Values estimated by a neural network

Si4Co3 (space group I-43d, No. 220) | ML-r²SCAN, quasi-harmonic to first order | mean linear thermal expansion at 300 K by r2SCAN: 9 10⁻⁶/K
scandium arsenate (space group I41/amd, No. 141) | ML-r²SCAN | mean linear thermal expansion at 300 K: 5 ppm/K
AlScGeS (space group P-1, No. 2) | ML-r²SCAN | mean linear thermal expansion at 300 K: 11 ppm/K
yttrium titanium gallium carbide Y6Ti3Ga5C5 (space group R-3m, No. 166) | ML-r²SCAN, quasi-harmonic to first order | mean linear thermal expansion at 300 K by r2SCAN: 9 10⁻⁶/K